Estimated by a model fitted to DFT

compound & space group & case & functional & remark & result \\
\hline
cubic BAs & F-43m & Li-vacancy pair (Li$_\text{B}$–Va$_\text{B}$) & surrogate hybrid DFT (HSE06) & - & binding energy E$_b$ for E$_F$ at midgap (positive = bound) 0.98 eV \\
h-BN & P6$_3$/mmc & N-Ti pair (N$_\text{B}$–Ti$_\text{B}$) & surrogate hybrid DFT (HSE06) & shallow levels aren't counted & (−1/−2) charge transition level below the CBM 0.12 eV \\
monoclinic HfO2 & P21/c & N on O's site next to interstitial K & ML-predicted hybrid DFT (HSE06) & - & binding energy E$_b$ for (N$_\text{O}$–K$_\text{i}$)$^{••••••}$ from N$_\text{O}^{•••••}$ + K$_\text{i}^{•}$ (positive = bound) -0.53 eV \\
anatase TiO$_2$ & - & W diffusing interstitially, triply positive & estimated DFT (r2SCAN) & - & migration barrier 1.73 eV \\
monoclinic Ga$_2$O$_3$ & - & Ba-Zr pair (Ba$_\text{Ga}$–Zr$_\text{Ga}$) & ML-predicted hybrid DFT (HSE06) & shallow levels aren't counted & (+1/0) charge transition level above the VBM 0.94 eV \\
2H-WSe$_2$ & - & Ta-Na pair (Ta$_\text{W}$–Na$_\text{i}$) & surrogate hybrid DFT (HSE06) & - & binding energy E$_b$ for E$_F$ at the CBM (positive = bound) 0.39 eV \\
wurtzite AlN & P63mc & Mg on Al's site next to interstitial Fe & ML-hybrid DFT (HSE06) & shallow levels aren't counted & (+2/+1) charge transition level above the VBM 0.64 eV \\
zinc-blende ZnS & F-43m & Al on Zn's site next to Sc on Zn's site & ML-hybrid DFT (HSE06) & - & binding energy E$_b$ for neutral defects (positive = bound) 0.77 eV \\
monoclinic ZrO2 & P21/c & Si on Zr's site next to interstitial Be & ML-predicted hybrid DFT (HSE06) & shallow levels aren't counted & (+2/0) charge transition level above the VBM 3.95 eV \\
4H-SiC & P6$_3$mc & Re-Sc pair (Re$_\text{Si}$–Sc$_\text{Si}$) & surrogate hybrid DFT (HSE06) & shallow levels aren't counted & (−1/−2) charge transition level above the VBM 3.14 eV \\
antiferrodistortive SrTiO$_3$ & - & As-La pair (As$_\text{Sr}$–La$_\text{Sr}$) & ML-hybrid DFT (HSE06) & shallow levels aren't counted & (+4/+2) charge transition level above the VBM 1.38 eV \\
GaAs & - & S-Fe pair (S$_\text{As}$–Fe$_\text{i}$) & surrogate hybrid DFT (HSE06) & shallow levels aren't counted & (+2/+1) charge transition level above the VBM 0.32 eV \\